Every entry in this file is a machine-learned estimate of what the listed functional would return, not a calculated or measured result. Some random noise has been added.

At the ML-predicted HSE06 level, the interstitial detachment energy (cost of moving the added interstitial far from the cluster, all species neutral) for an interstitial Mo atom held at a vacancy decorated with four Ge on adjacent substitutional sites in silicon is 2.8 eV.
Applied to the defect in germanium made by adding the Mo_i defect to a single C4V defect, ML-predicted HSE06 gives the trap binding energy (last interstitial only, all species neutral, positive if trapped) as 4.3 eV.
For the vacancy-centred N2Ge2V cluster in silicon (remark: all defects neutral), we find the ML-predicted HSE06 total cluster binding energy to be 6.15 eV.
Method: ML-predicted HSE06; property: defect binding energy (pair and separate parts all uncharged, positive means bound); structure: Cu occupying one Ge site adjacent to the Mg-on-Ge substitution in SiGe; value: 0.6 eV.
Estimated defect-pair binding energy for a complex of the Ta_i defect and a single Ta atom replacing Ga at nearest-neighbour separation in In0.5Ga0.5As, with In and Ga in alternate (001) planes (the real alloy is mostly random) (remark: all defects neutral) (ML-predicted HSE06): 1.4 eV.
The table lists the ML-predicted r2SCAN work of separation (relaxed, with the impurity staying on whichever surface gives the lower energy) for Al3Sc(111) on Ta2C(0001) (anti-CdI2 structure) with 1.0e15 N atoms per square centimetre trapped beneath the film (remark: not checked against measurements) as 2.3 J/m².
Modelling the Li_i defect at the interface of ScGa2 (relaxed from COD 1523235) on Si(001) (remark: an idealized interface) with ML-predicted r2SCAN, one finds that the interface segregation energy (referenced to the dopant inside the semiconductor, negative if the best interface site attracts it) is about -0.5 eV.
This section concerns an interface between BaSi and Ge(111) containing Sn substituting for Ge (remark: an idealized interface), whose segregation energy per atom (most stable interface position minus a position inside the semiconductor) in ML-predicted r2SCAN is -0.71 eV.
The interfacial segregation energy that ML-predicted r2SCAN assigns to Mg at a site normally held by Si sitting between the Mo film and the Si(001) surface (remark: an idealized interface) is -2.4 eV.
The value we adopt for the ML-predicted HSE06 defect-pair binding energy (all species neutral, positive for attraction) of the V_Ge defect adjacent to Sr substituting for Ge in SiGe (F-43m) is 3.6 eV.
The neutral-state binding energy that ML-predicted HSE06 assigns to the nearest-neighbour configuration of an extra Zn atom between lattice sites and the W-on-Ga substitution in GaSb is 1.5 eV.
For reference, the ML-predicted HSE06 defect-pair binding energy (all species neutral, positive for attraction) for a pair of adjacent defects in SnO2 comprising one Ag atom in an interstitial position and Fe at an interstitial site is 0.36 eV.
For the complex binding energy (sum of the two neutral formation energies minus that of the neutral pair) for a pair of adjacent defects in ZrO2 comprising substitutional Be on the Zr site and Si on the O sublattice, the ML-predicted HSE06 value is 4.2 eV.
In the ML-predicted r2SCAN description of a film of Au(111) on Si-ended X1 oxyorthosilicate-type La2SiO5(010) with 10.5 Mn atoms per square nanometre at the interface (remark: not checked against measurements), the work of separation (relaxed separated slabs minus the joined interface, per unit area, with the impurity on its preferred side) is about 0.84 J/m2.
We consider H at a site normally held by O and Pt at an interstitial site side by side in monoclinic ZrO2, for which the ML-predicted HSE06 pair binding energy (neutral charge states, negative if unbound) is 3.3 eV.
Result for an interstitial Cu atom as a nearest neighbour of Br occupying one F site in CaF2 (Fm-3m) (remark: all defects neutral), ML-predicted HSE06 level, pairwise binding energy: 0.3 eV.
[ML-predicted r2SCAN] The relaxed interfacial work of separation for the interface between Sn(100) and rock salt-type VC(110) containing 7.6 atoms/nm² of H (remark: not checked against measurements) is 0.8 J/m².
For reference, the ML-predicted HSE06 binding energy (energy released when two neutral defects form a neutral pair) for an extra Ni atom on the monolayer in the first coordination shell of an added Al atom on top of the layer in monolayer WS2 is 2.0 eV.
